Output of a DFT surrogate for possibly hypothetical materials (not simulated directly)

Ca6SnO8 (Fm-3m) | ML-HSE06 with spin-orbit coupling where it matters | electron effective mass m*: 0.47 m0
CdInAlS4 (I-4) | ML-r2SCAN | electron effective mass m*: 0.274 m0
Y2NpBr6 (R3) | ML-r2SCAN+rVV10 | electron effective mass m*: 5.3 m0
Cs2SnBiPb2 (Pnma) | ML-r2SCAN | electron effective mass m*: 0.69 m0
C7H14BrN10O6Y (P-1) | ML-r2SCAN+rVV10 | electron effective mass m*: 13.1 m0
Ra3ZnTa2O9 (P-3m1) | ML-r2SCAN | electron effective mass m*: 1.03 m0
Mg2HgSe3 (Cc) | ML-r2SCAN+rVV10 | electron effective mass m*: 0.183 m0
Cs3In2Br9 (P63/mmc) | ML-r2SCAN+rVV10 | electron effective mass m*: 0.57 m0
K3RhO3 (Cmcm) | ML-r2SCAN | electron effective mass m*: 9.8 m0
SrV(AsO4)2 (C2/m) | ML-r2SCAN+U | electron effective mass m*: 7.3 m0
K5AuO2I2 (Pbam) | ML-r2SCAN+rVV10 | electron effective mass m*: 0.78 m0
SrAlSnH (P3m1) | ML-r2SCAN | electron effective mass m*: 0.29 m0
C9H12Br2CuS4 (P-1) | ML-r2SCAN+rVV10 | electron effective mass m*: 13.1 m0
CdTe2 (Pa-3) | ML-r2SCAN+rVV10 | electron effective mass m*: 0.46 m0
Li3InGa2Se6 (I-4) | ML-r2SCAN+rVV10 | electron effective mass m*: 0.268 m0
TlTbTe4 (P4/nbm) | ML-r2SCAN | electron effective mass m*: 0.40 m0
Pb3Ga2Te6 (R-3m) | ML-r2SCAN+rVV10 | electron effective mass m*: 0.28 m0
Ag2MgSiSe4 (I-4) | ML-r2SCAN | electron effective mass m*: 0.183 m0
Ca9Mg2CdTe12 (C2/c) | ML-r2SCAN+rVV10 | electron effective mass m*: 0.42 m0
LiNbO3 (P1) | ML-r2SCAN | electron effective mass m*: 1.98 m0
ScSi4B18N (C2/m) | ML-r2SCAN | electron effective mass m*: 0.64 m0
B5H7Br3P2 (P21/c) | ML-r2SCAN+rVV10 | electron effective mass m*: 2.9 m0
In2W3O12 (Ia-3d) | ML-r2SCAN | electron effective mass m*: 3.4 m0
Fr2TcBr6 (R-3) | ML-r2SCAN+rVV10 | electron effective mass m*: 4.4 m0
CeTeCl (P4/nmm) | ML-r2SCAN+rVV10 | electron effective mass m*: 0.73 m0
HoAl3(BO3)4 (I41/a) | ML-r2SCAN | electron effective mass m*: 2.28 m0
Ag3SbF8 (P1) | ML-r2SCAN+U | electron effective mass m*: 0.61 m0
PbBa2GeTe4 (P1) | ML-r2SCAN+rVV10 | electron effective mass m*: 0.50 m0
Zn2SnSb12S24 (Pm) | ML-r2SCAN | electron effective mass m*: 0.67 m0
LiBaB3S6 (Cc) | ML-r2SCAN | electron effective mass m*: 2.67 m0
RaNiF4 (Cmc21) | ML-r2SCAN+U | electron effective mass m*: 13.0 m0
C17H14AgBrN2O5 (P21/m) | ML-r2SCAN+rVV10 | electron effective mass m*: 5.4 m0